Machine-learning estimates, not calculations

| Compound | Space group | System | Method | Result |
|---|---|---|---|---|
| diamond-cubic Ge | - | Ag-vacancy complex | ML-estimated HSE06 hybrid DFT | binding energy (positive if they attract) (Fermi level at the valence band's top) 2.13 eV |
| θ-Al2O3 | - | defect pair of a P dopant on an Al site and a Si dopant on an Al site | surrogate HSE06 hybrid DFT | binding energy (positive if they attract) (P_Al(0) + Si_Al(+1) → P_Al–Si_Al(+1)) 0.32 eV |
| hafnon (HfSiO4) | - | defect pair of a missing Hf atom and K in an interstitial position | ML-HSE06 hybrid DFT | binding energy (positive if they attract) (Fermi level at mid-gap) 3.9 eV |
| beta-Si3N4 | - | defect pair of a Ba dopant on a Si site and a Mg dopant on a Si site | ML-HSE06 hybrid DFT | binding energy (positive if they attract) (Ba_Si(+2) + Mg_Si(0) → Ba_Si–Mg_Si(+2)) 2.21 eV |
| beta-Ga2O3 | - | defect pair of Cu in an interstitial position and Li in an interstitial position | ML-predicted HSE06 hybrid DFT | binding energy (positive if they attract) (Cu_i(+1) + Li_i(+1) → Cu_i–Li_i(+2)) -0.11 eV |
| zincblende Si0.5Ge0.5 | F-43m | defect pair of interstitial Ge and O in an interstitial position, chemically ordered alloy | surrogate HSE06 hybrid DFT | binding energy (positive if they attract) (between neutral defects) 0.67 eV |
| 2H-MoS2 | P6_3/mmc | defect pair of a Lu dopant on a Mo site and a Mg dopant on a Mo site | ML-estimated HSE06 hybrid DFT | binding energy (positive if they attract) (Lu_Mo(-1) + Mg_Mo(-3) → Lu_Mo–Mg_Mo(-4)) -1.06 eV |
| cubic C | Fd-3m | defect pair of Fe in an interstitial position and N in an interstitial position | surrogate HSE06 hybrid DFT | binding energy (positive if they attract) (Fe_i(+1) + N_i(-1) → Fe_i–N_i(0)) 3.67 eV |
| alpha-quartz SiO2 | P3221 | interstitial Cu next to interstitial O | ML-predicted HSE06 hybrid DFT | binding energy (positive if they attract) (Cu_i(+1) + O_i(0) → Cu_i–O_i(+1)) 1.15 eV |
| zincblende ZnTe | - | defect pair of a F dopant on a Te site and a Si dopant on a Zn site | surrogate HSE06 hybrid DFT | binding energy (positive if they attract) (Fermi level at mid-gap) 1 eV |
| 4H-SiC | - | defect pair of interstitial C and Li in an interstitial position | estimated HSE06 hybrid DFT | binding energy (positive if they attract) (Fermi level at the conduction band's bottom) 2.62 eV |
| Si-I | - | defect pair of substitutional F and Cl in an interstitial position | surrogate HSE06 hybrid DFT | binding energy (positive if they attract) (Fermi level at the valence band's top) 1.19 eV |
| rutile GeO2 | P4_2/mnm | defect pair of a Be dopant on a Ge site and Cl in an interstitial position | ML-estimated HSE06 hybrid DFT | binding energy (positive if they attract) (Be_Ge(-1) + Cl_i(+1) → Be_Ge–Cl_i(0)) 2.24 eV |
| zincblende GaAs | - | defect pair of antisite Ga on the As sublattice and Co in an interstitial position | surrogate HSE06 hybrid DFT | binding energy (positive if they attract) (between neutral defects) 1.69 eV |
| cubic Y2O3 | Ia-3 | defect pair of a N dopant on an O site and Li in an interstitial position | surrogate HSE06 hybrid DFT | binding energy (positive if they attract) (between neutral defects) 3.49 eV |
| zincblende InP | - | defect pair of an O dopant on a P site and a missing In atom | ML-estimated HSE06 hybrid DFT | binding energy (positive if they attract) (between neutral defects) 2.06 eV |
| monoclinic ZrO2 | P21/c | K on Zr's site next to La on Zr's site | ML-HSE06 hybrid DFT | binding energy (positive if they attract) (between neutral defects) 0.96 eV |
| wurtzite GaN | - | defect pair of a C dopant on a Ga site and a Ca dopant on a Ga site | surrogate HSE06 hybrid DFT | binding energy (positive if they attract) (C_Ga(+1) + Ca_Ga(-1) → C_Ga–Ca_Ga(0)) 1.17 eV |
| sinoite (Si2N2O) | - | defect pair of a Ga dopant on a Si site and a Zn dopant on a Si site | estimated HSE06 hybrid DFT | binding energy (positive if they attract) (Ga_Si(-1) + Zn_Si(-1) → Ga_Si–Zn_Si(-2)) -0.44 eV |
| hexagonal BN | - | defect pair of a W dopant on a B site and a missing N atom | ML-HSE06 hybrid DFT | binding energy (positive if they attract) (W_B(+2) + v_N(+1) → W_B–v_N(+3)) 0.67 eV |
| CuAu-type In0.5Ga0.5As | - | defect pair of a B dopant on an In site and interstitial As, chemically ordered alloy | surrogate HSE06 hybrid DFT | binding energy (positive if they attract) (Fermi level at the conduction band's bottom) 0.83 eV |
| zincite (ZnO) | - | defect pair of a Zr dopant on a Zn site and a Zr dopant on a Zn site | ML-HSE06 hybrid DFT | binding energy (positive if they attract) (between neutral defects) -0.75 eV |
| zinc-blende ZnS | F-43m | Ge on Zn's site next to interstitial O | ML-predicted HSE06 hybrid DFT | binding energy (positive if they attract) (between neutral defects) 1.86 eV |
| wurtzite AlN | P6_3mc | defect pair of Co in an interstitial position and Cr in an interstitial position | ML-predicted HSE06 hybrid DFT | binding energy (positive if they attract) (Co_i(+1) + Cr_i(+2) → Co_i–Cr_i(+3)) -0.74 eV |